At the ML-r2SCAN level, amorphous Ge27Sn12Se24S37 (remark: a learned potential made the glass) shows a static dielectric constant of 14.3.
At the ML-r2SCAN level, non-crystalline Y–Mg–O (28 at.% Y, 15.1 at.% Mg and 57 at.% O) (remark: a learned potential made the glass) shows a static dielectric constant of 16.4.
According to ML-r2SCAN, amorphous Si76La15Y9 oxynitride with 16% N (remark: a learned potential made the glass) has a static dielectric constant of 8.7.
According to ML-r2SCAN, non-crystalline Si–Nb–O–N (35.9 at.% Si, 1.9 at.% Nb, 33.6 at.% O and 28.6 at.% N) (remark: a learned potential made the glass) has a static dielectric constant of 6.60.
At the ML-r2SCAN level, amorphous Ta55La45 oxide (remark: a learned potential made the glass) shows a static dielectric constant of 20.7.
At the ML-r2SCAN level, amorphous Al39Mg35Ge26 oxide (remark: a learned potential made the glass) shows a static dielectric constant of 9.0.
According to ML-r2SCAN, amorphous Co64Sn36 oxide (remark: a learned potential made the glass) has a static dielectric constant of 14.0.
At the ML-r2SCAN level, non-crystalline AsSbSe (atomic ratio As:Sb:Se = 6:18:76) (remark: a learned potential made the glass) shows a static dielectric constant of 16.6.
At the ML-r2SCAN level, non-crystalline TaSiTeSe (atomic ratio Ta:Si:Te:Se = 4:20:42:34) (remark: a learned potential made the glass) shows a static dielectric constant of 11.4.
According to ML-r2SCAN, non-crystalline Al–In–Sn–O (15.3 at.% Al, 14.6 at.% In, 8.4 at.% Sn and 61.7 at.% O) (remark: a learned potential made the glass) has a static dielectric constant of 12.9.
At the ML-r2SCAN level, non-crystalline Si–Mg–B–O–N (27.2 at.% Si, 7.8 at.% Mg, 3.9 at.% B, 47.7 at.% O and 13.5 at.% N) (remark: a learned potential made the glass) shows a static dielectric constant of 5.96.
According to ML-r2SCAN, non-crystalline Si–B–La–O (18.8 at.% Si, 13.8 at.% B, 3.6 at.% La and 63.8 at.% O) (remark: a learned potential made the glass) has a static dielectric constant of 5.29.
According to ML-r2SCAN, amorphous Sn46P32Zn22 oxide (remark: a learned potential made the glass) has a static dielectric constant of 10.5.
According to ML-r2SCAN, amorphous Ni43Ti35Ta16Lu6 oxide (remark: a learned potential made the glass) has a static dielectric constant of 19.9.
According to ML-r2SCAN, non-crystalline Si–P–Al–O (17.7 at.% Si, 12 at.% P, 1.9 at.% Al and 68.4 at.% O) (remark: a learned potential made the glass) has a static dielectric constant of 4.21.
According to ML-r2SCAN, amorphous Ga50La38Al12 oxide (remark: a learned potential made the glass) has a static dielectric constant of 16.3.
At the ML-r2SCAN level, non-crystalline AlTeSe (atomic ratio Al:Te:Se = 41:49:10) (remark: a learned potential made the glass) shows a static dielectric constant of 11.6.
At the ML-r2SCAN level, non-crystalline HfN (atomic ratio Hf:N = 48:52, ρ = 2.558 g/cm³) (remark: a learned potential made the glass) shows a static dielectric constant of 19.2.
At the ML-r2SCAN level, non-crystalline Hf–Al–O–N (23.9 at.% Hf, 16 at.% Al, 36.7 at.% O and 23.4 at.% N) (remark: a learned potential made the glass) shows a static dielectric constant of 18.0.
At the ML-r2SCAN level, non-crystalline SiC0.538 (ρ = 2.449 g/cm³) (remark: a learned potential made the glass) shows a static dielectric constant of 16.1.
According to ML-r2SCAN, non-crystalline Si–Mg–Y–O (18.1 at.% Si, 10.4 at.% Mg, 10 at.% Y and 61.5 at.% O) (remark: a learned potential made the glass) has a static dielectric constant of 9.3.
According to ML-r2SCAN, amorphous Bi64Al36 oxide (remark: a learned potential made the glass) has a static dielectric constant of 19.3.
At the ML-r2SCAN level, amorphous Si66P25Al9 oxide (remark: a learned potential made the glass) shows a static dielectric constant of 4.08.
According to ML-r2SCAN, non-crystalline Ta–Hf–Al–O (12.4 at.% Ta, 12.4 at.% Hf, 7.8 at.% Al and 67.4 at.% O) (remark: a learned potential made the glass) has a static dielectric constant of 15.9.